Predictions of a model fitted to DFT:

ML-DFT-r2SCAN run on orthorhombic Mg4Te3Se (Pmm2, no. 25) finished: κ_L (avg., isotopically pure, 300 K, r2SCAN-BTE) = 11 W/mK
ML-DFT-HSE06 run on monoclinic Na2Fe2Se7 (Cm, no. 8) finished: predicted bandgap energy = 1.4 eV
ML-DFT-r2SCAN run on trigonal KBiTeO6 (P312, no. 149) finished: effective mass (holes) = 11 m0
ML-DFT-r2SCAN run on Ti5Ge3/silicon(110) interface, with Au segregation finished: interface energy per unit area = 0.4 J/m^2
ML-r²SCAN on a learned potential's paths run on La3Y8Sc21O48 (P63/m), O migration by the vacancy mechanism, charge: -2, path: the easiest finished: E_m = 0.8 eV
ML-DD-RSH-CAM run on monoclinic GaRuO3 (P21/c, no. 14), Ru antisite on the Ga site (Ru_Ga) (remark: further charges may be stable) finished: ε(+/0) − E_v = 0.9 eV
ML-DFT-HSE06 run on Y8P3Te3S (R-3m) finished: predicted bandgap energy = 0.0 eV
ML-r²SCAN+rVV10 with HSE06 band edges run on Fm-3m NbN(100) on C2/m Ga4GeO8(20-1), fit 2 (remark: this method failed a lab check) finished: n-type Schottky barrier height = 0.1 eV
ML-r²SCAN+rVV10 run on Cu3Au(111) on NaCl(001) (rock salt structure) (remark: this method failed a lab check) finished: work of interfacial separation per unit area = 0.4 J/m^2
ML-DFT-r2SCAN run on Mn5Si3-type Nb5Si3 finished: intraband plasma frequency = 2.8 eV
ML-DFT-r2SCAN run on Zr2Si on F-terminated diamond(001) finished: interface energy per unit area = -2.0 J/m^2
ML-r²SCAN, quasi-harmonic to first order run on tetragonal Y2ZrMoO8 (I-4, no. 82) finished: mean linear thermal expansion coefficient at 300 K from r2SCAN = 10 ppm/K